Calculated results with some random noise added

approximate r2SCAN predicts that Ga_Rh + V_Rh complex in Rh (fcc) has an energy barrier for diffusion (excluding formation) (in all three dimensions) of 1.56 eV.
approximate HSE06 gives F at a site normally held by O immediately neighbouring an interstitial H atom in alpha-quartz GeO2 an equilibrium binding energy at mid-gap of -0.39 eV.
approximate HSE06 predicts that the P_Si-V_Si pair in beta-Si3N4 (remark: the host may rearrange around P_Si–v_Si(-1); P_Si–v_Si can rearrange into a lower defect; v_Si can rearrange into a lower defect) has a defect-pair binding energy for P_Si(+1) + v_Si(-2) → P_Si–v_Si(-1) of 2.36 eV.
approximate HSE06 predicts that the N_O-Sr_Zr complex in baddeleyite (ZrO2) (remark: N_O–Sr_Zr(0) has rearranged away from the named sites; the host may rearrange around N_O–Sr_Zr(0)) has a ε(0/-1) above the valence band maximum of 2.57 eV.
approximate r2SCAN predicts that Sn_int(+2) in InP (F-43m) (zinc-blende) has a migration barrier (in all three dimensions) of 0.85 eV.
approximate HSE06 gives the 1NN complex of the Zn_Ga substitutional defect with an empty Ga lattice site in α-GaN (remark: Zn_Ga–v_Ga can rearrange into a lower defect) an energy released by the reaction Zn_Ga(-1) + v_Ga(-2) → Zn_Ga–v_Ga(-3) of -0.68 eV.
approximate HSE06 gives the nearest-neighbour configuration of the Si-on-Ga substitution and one Zn atom in place of a host Ga atom in β-Ga2O3 a stabilization energy of the pair in Si_Ga(+1) + Zn_Ga(-1) → Si_Ga–Zn_Ga(0) of 0.5 eV.
approximate r2SCAN predicts that C_O–V_O pair with charge -2 in Al2O3 (θ-phase) (remark: At the highest saddle the closed shell isn't the lowest electronic state) has a migration barrier (along [0 1 0]) of 4.13 eV.
approximate HSE06 predicts that sulfur on the silicon site beside phosphorus at a silicon site in Si-I has a complex binding energy with E_F at mid-gap of 0.93 eV.
approximate HSE06 predicts that a nearest-neighbor pair of Sr replacing a La atom and F on the O site in hexagonal La2O3 (P-3m1) has a binding energy (positive if they attract) (F_O(+1) + Sr_La(0) → F_O–Sr_La(+1)) of 0.09 eV.
approximate HSE06 gives interstitial Ag atoms in charge state +1 in bulk 2H-WSe2 a rate-limiting migration barrier (within the (0 0 1) plane) of 0.28 eV.
approximate HSE06 gives a vacancy left by a missing Mo atom as a nearest neighbour of Ti at a site normally held by Mo in 2H-MoS2 (P63/mmc) a transition level below conduction band (-1/-2) of 1.38 eV.